KRhCH6 (space group F-43m) / ML-HSE / estimated VBM–CBM gap: 2.55 eV
Ir(111)/cubic GaN(111)A contact / ML-r2SCAN+rVV10 with HSE06 band edges (remark: this method failed a lab check) / n-type Schottky barrier height: 1.43 eV